| compound | symmetry | case | method | remark | result |
|---|---|---|---|---|---|
| V2S5 | Pnma | - | ML-r2SCAN+U | - | high-frequency dielectric constant ε∞ 10.2 |
| double-layer SiAs | - | - | ML-r2SCAN+rVV10 | this method failed a lab check | reversible work of separation per unit interface area 0.257 J m⁻² |
| tetragonal InGaSb₂(100) [zincblende (110)]/orthorhombic Ag₃AsS₄(110) stack | - | - | ML-r2SCAN+rVV10 with HSE06 band edges | - | hole barrier from InGaSb₂ into Ag₃AsS₄ 1.20 eV |
| 1L-BiOI/TaN(100) | - | - | ML-r2SCAN+rVV10 | - | unrelaxed separation energy per unit area 0.85 J m⁻² |
| amorphous Ta94Ti6 oxide | - | - | ML-r2SCAN with HSE06's shift | a learned potential made the glass; this method failed a lab check | estimated Tauc band gap 4.58 eV |
| hafnium-antimony-sulfur glass (24 at.% Hf, 42 at.% Sb and 34 at.% S) | - | - | ML-r2SCAN+rVV10 | a learned potential made the glass | mass density 6.95 g cm⁻³ |
| amorphous SiO₂/HfO₂ with a mixed-oxide dipole layer (50% Ca, 50% Zr, 10.9×10¹⁴ cations/cm²) | - | - | ML-r2SCAN meta-GGA | a learned potential made the glass; this method failed a lab check; the HfO2 is largely crystalline | change in threshold voltage -0.494 V |
| Ag₄OIn | Cmcm, orthorhombic | - | ML-r2SCAN meta-GGA | - | Drude plasma energy ħΩ_p 4.76 eV |
| Rb4HgSe3 | Cmc21 | - | ML-r2SCAN+rVV10 | - | hole effective mass 3.9 mₑ |
| Fm-3m Na2S(111) on Pnma SrHfO3(010) | - | - | ML-r2SCAN+rVV10 with HSE06 band edges | - | hole barrier from Na₂S into SrHfO₃ 1.10 eV |
| strontium-arsenic-sulfur glass (21 at.% Sr, 28 at.% As and 51 at.% S) | - | - | ML-r2SCAN+rVV10 | a learned potential made the glass | mass density 3.75 g cm⁻³ |
| LiInSb₂Se₆ | Cc, monoclinic | - | ML-HSEsol | - | high-frequency dielectric constant ε∞ 9.1 |
| (010) Sm₂Si₂O₇ surface | P2₁/c, monoclinic | - | ML-r2SCAN meta-GGA | 4f levels left out | VBM depth below vacuum 6.67 eV |
| amorphous SiO2/HfO2 with an oxide layer of 75% Y and 25% Ge | - | - | ML-r2SCAN meta-GGA | a learned potential made the glass; this method failed a lab check; the HfO2 is largely crystalline | change in threshold voltage -0.306 V |
| Ru(0001) deposited on fluorite-type CdF₂(111) | - | - | ML-r2SCAN+rVV10 | this method failed a lab check | interfacial cleavage energy 1.03 J m⁻² |
| LaRu₂Be₆ | Cmmm, orthorhombic | - | ML-r2SCAN meta-GGA | - | estimated E_gap 0.00 eV |
| Rb₂MgCd₄F₁₂ | Fm3̄m, cubic | - | ML-r2SCAN meta-GGA | - | hole effective mass 4.3 mₑ |
| crystalline Hf₃ZrC₄ gate electrode on a-SiO₂ | - | - | ML-r2SCAN meta-GGA | a learned potential made the glass; this method failed a lab check | eWF 4.38 eV |
| double-layer Mo₆AgTe₆ | - | - | ML-r2SCAN+rVV10 | this method failed a lab check | reversible work of separation per unit interface area 0.348 J m⁻² |
| NiGe₅₃ | F4̄3m, cubic | - | ML-r2SCAN meta-GGA | - | estimated E_gap 0.00 eV |
| P-3m1 SnS2(0001) on F-43m BP(110) | - | - | ML-r2SCAN+rVV10 with HSE06 band edges | - | hole barrier from SnS₂ into BP -1.02 eV |
| Ba₂Ca₄Pt | I4/mmm, tetragonal | - | ML-r2SCAN meta-GGA | - | B0 16.7 GPa |
| face-centered cubic Pt | - | dilute limit of Rh doping | ML-r2SCAN meta-GGA | - | heat of solution with respect to the pure elemental solute -0.20 eV |
| TlGa₅Te₈ | P2, monoclinic | - | ML-HSE06 hybrid DFT | - | estimated E_gap 1.28 eV |